Estimated by a model fitted to DFT

crystal  functional  remark  work of separation W_sep [J/m²]
VB2(10-12) (P6/mmm)/WB(001) (I41/amd) interface  ML-r²SCAN+rVV10  -  4.71
V2C(010) (Pbcn)/SnSe(100) (Pnma) interface  ML-r²SCAN+rVV10  this method failed a lab check: work of separation  2.01
Fm-3m Au(111) on Fd-3m Fe3O4(111)  ML-r²SCAN+rVV10  -  2.4
Ir(100) (Fm-3m)/CdSnAs2(100) (I-42d) interface  ML-r²SCAN+rVV10  this method failed a lab check: work of separation  3.23